Ti3MoN6 (Cmc21) by ML-DFT (r2SCAN) => average LTC at room temperature excluding isotope scattering, from r2SCAN Boltzmann transport calculations 5 W/m-K
Na2Ga2GeS6 (#43) by ML-DD-r²SCANH with spin-orbit coupling => predicted energy band gap 4.7 eV
CaAl2O4-II, (11-1) slab by ML-DFT (r2SCAN) => surface energy γ 1.4 J m-2
RbYGeS4 (#11), neutral vacancy on the sulfur sublattice, S-rich by ML-DFT (r2SCAN) => E_f 1.8 eV
SrCaTa2O7 (C2/m), (110) surface by ML-DFT (r2SCAN) => VBM depth below vacuum 6.3 eV
BaxPb1−xTiO3 (x = 0.5)/Y0.5Bi0.5Al0.25Sc0.75O3, strained to Ba0.5Pb0.5TiO3 (001) by an ML model of a dielectric-dependent hybrid + SOC (remark: this method failed a lab check) => valence band step from the second layer to the first layer -0.1 eV
SmSbS3 (#14) by ML-DFT (r2SCAN) (remark: without LO-TO splitting) => highest optical phonon frequency at Γ 359 cm^-1
Xe(100) on top of PbS(100) by ML-r²SCAN+rVV10 with HSE06 band edges => valence band step from the substrate to the film -3.8 eV
Ca6Ir5 (#12), (20-3) slab by ML-r²SCAN+rVV10 => work function 2.8 eV
TiRuO4 (#14) by ML-r²SCAN+U => predicted energy band gap 0.4 eV
Na4Mg2Si3O10 (#15) by ML-DFT (r2SCAN) => effective mass of electrons 0.5 m₀
MnF3 (Pm-3m) by ML-r²SCAN+U => predicted energy band gap 0.0 eV